Machine-learning estimates for known or invented materials (not first-principles results):

[ML-r2SCAN with HSE06 band edges] Be2Si2As3P (space group C2), missing As atom, in the growth that favours it most (remark: further charges may be stable): formation energy ΔEf with the Fermi level at the center of the bandgap = 2.69 eV
[an ML model of the study of a defect (r2SCAN, against HSE06's band edges)] Ga2ScN3 (space group P-3m1), interstitial Co (remark: further charges may be stable): defect formation energy (DFE) with EF at the center of the band gap, under defect-favoring growth conditions = 3.50 eV
[an ML model of the study of a defect (r2SCAN, against HSE06's band edges)] Si (silicon) (space group Cmcm), interstitial H (remark: further charges may be stable): defect formation energy (DFE) with EF at the center of the band gap, under defect-favoring growth conditions = 1.91 eV
[ML-r2SCAN+rVV10 with HSE06 band edges] Cd2TeSe (space group I-42d), Sr on Cd's site, in the growth that favours it most (remark: further charges may be stable): formation energy ΔEf with the Fermi level at the center of the bandgap = 1.12 eV
[an ML model of the study of a defect (r2SCAN, against HSE06's band edges)] GeO2 (germanium dioxide) (space group Pbcn), interstitial Ag (remark: further charges may be stable): defect formation energy (DFE) with EF at the center of the band gap, under defect-favoring growth conditions = 6.77 eV
[an ML model of the study of a defect (r2SCAN, against HSE06's band edges)] SrZn2O3 (space group Immm), interstitial H (remark: further charges may be stable): defect formation energy (DFE) with EF at the center of the band gap, under defect-favoring growth conditions = 0.66 eV
[an ML model of the study of a defect (r2SCAN, against HSE06's band edges, with one trapped carrier's self-interaction removed)] Ca4In7RhO16 (space group Pm), Al atom occupying an In lattice site (remark: further charges may be stable): defect formation energy (DFE) with EF at the center of the band gap, under defect-favoring growth conditions = 0.43 eV
[ML-r2SCAN with HSE06 band edges] Y2Si2O7 (yttrium disilicate) (space group P21/c), Cr atom occupying an Y lattice site, in the growth that favours it most (remark: further charges may be stable): formation energy ΔEf with the Fermi level at the center of the bandgap = 1.08 eV
[ML-r2SCAN+rVV10 with HSE06 band edges] Bi2Te3 (bismuth telluride) (space group R-3m), Zr atom occupying a Bi lattice site, in the growth that favours it most (remark: further charges may be stable): formation energy ΔEf with the Fermi level at the center of the bandgap = 0.13 eV
[an ML model of the study of a defect (r2SCAN+rVV10, against HSE06's band edges)] CaSc2Te4 (space group P2/m), interstitial H (remark: further charges may be stable): defect formation energy (DFE) with EF at the center of the band gap, under defect-favoring growth conditions = 1.67 eV
[ML-r2SCAN with HSE06 band edges] C3TeSe3 (space group Pnma), I on Te's site, in the growth that favours it most (remark: further charges may be stable): formation energy ΔEf with the Fermi level at the center of the bandgap = 1.63 eV
[ML-r2SCAN with HSE06 band edges] Ba6YAl(BO3)6 (space group R-3), Pd atom occupying a B lattice site, in the growth that favours it most (remark: further charges may be stable): formation energy ΔEf with the Fermi level at the center of the bandgap = 1.99 eV